These calculated values have been blurred a little, so none is exact

At the approximate HSE06 level, the H interstitial complexed with substitutional Al on the Hf site in polar orthorhombic HfO$_{2}$ [Pca2$_{1}$] shows a binding energy (positive if they attract) (Fermi level at the conduction band's bottom) of 0.18 eV. At the approximate r2SCAN level, migration of the Zr interstitial in Al$_{2}$O$_{3}$ [R$\bar{3}$c] (corundum, doubly positive) shows a migration barrier (along [0 0 1]) of 2.56 eV.